AlTe in P-3m1 by ML-HSE06+D3 => formation enthalpy -0.41 eV atom⁻¹
Ca$_6$Au$_2$Yb$_9$ in #69, neutral calcium monovacancy, calcium-rich environment by ML-DFT-r2SCAN => defect formation energy 1.08 eV
(1 1 0)-oriented NbFeGe surface in #216 by ML-DFT-r2SCAN => surface energy σ 2.10 J/m^2
SrAu$_2$As$_4$ in #70 by ML-r2SCAN+rVV10 => K$_0$ 44.4 GPa
BaSr$_4$Ca$_{10}$Zr$_{10}$Rh$_{10}$S$_5$ in #87 by ML-DFT-r2SCAN => estimated band gap 0.00 eV
Sc$_3$Au$_2$In in #164 by ML-DFT-r2SCAN => K$_0$ 98 GPa
(1 1 0)-oriented Rb$_2$PtH$_6$ surface in #225, from the bulk band edges by ML-DFT-r2SCAN => ionization potential (IP) 6.01 eV
cubic TaIr$_3$(110) on top of monoclinic XeF$_3$(10$\bar{1}$) by ML-r2SCAN+rVV10 with HSE06 band edges (remark: this method failed a lab check) => electron injection barrier 1.70 eV
RbNaMn$_2$Cl$_6$ in #146 by ML-r2SCAN+rVV10 => estimated band gap 3.57 eV
Mg(OH)2·H2O in P1 by ML-DFT-r2SCAN => r2SCAN electronic dielectric constant 2.29
Y$_2$FeC in #12, neutral carbon monovacancy, carbon-rich environment by ML-DFT-r2SCAN => defect formation energy 2.00 eV
NiAl(110)/wolframite-type ZnWO$_4$(010) interface by ML-r2SCAN+rVV10 with HSE06 band edges => electron injection barrier 0.41 eV
BaAlSbS$_4$ in #11 by ML-DFT-r2SCAN => r2SCAN electronic dielectric constant 5.11
H20C19N4Cl2O7 in R3m by ML-DFT-HSE06 => estimated band gap 3.30 eV
LaCr$_3$O$_6$ in #2 by ML-r2SCAN+U => estimated band gap 2.45 eV
tetragonal CuAlSe$_2$(110) deposited on tetragonal PbClF(001) by ML-r2SCAN+rVV10 (remark: this method failed a lab check) => interfacial work of separation 0.41 J/m^2
La$_3$Co$_3$Ga in #63 by ML-DFT-r2SCAN => plasma energy 2.16 eV
amorphous Si62B14Ge13Ca11 oxide by ML-r2SCAN+rVV10 (remark: a learned potential made the glass) => formation energy E$_f$ -2.77 eV atom⁻¹
Al$_x$Ga$_{1-x}$As (x = 0.0625)–In$_x$Ga$_{1-x}$P (x = 0.1875) heterointerface on In$_{0.5}$Al$_{0.5}$As(001) by ML-HSE06 + SOC (remark: this method failed a lab check) => CBO (In$_{0.1875}$Ga$_{0.8125}$P − Al$_{0.0625}$Ga$_{0.9375}$As) 0.24 eV
P-6m2 LiPd(10-10) on F-43m GaP(110) by ML-r2SCAN+rVV10 (remark: this method failed a lab check) => interfacial work of separation 2.12 J/m^2
orthorhombic SrHfO$_3$ in #62, barium incorporated on the oxygen sublattice, in the growth regime where the defect forms most readily by ML-r2SCAN with HSE06 band edges (remark: further charges may be stable) => midgap formation energy 3.32 eV
Ag(111) contact to monolayer ZrNCl by ML-r2SCAN+rVV10 => rigid work of separation 0.42 J/m^2
amorphous Zr$_{0.7}$Hf$_{0.3}$O$_{0.762}$N$_{0.825}$ by ML-r2SCAN with HSE06's shift (remark: a learned potential made the glass; this method failed a lab check) => estimated band gap energy by the Tauc method 2.98 eV
Sc$_5$Ta$_3$Ga$_2$P$_6$N$_6$ in #2 by ML-DFT-r2SCAN => formation enthalpy -1.29 eV atom⁻¹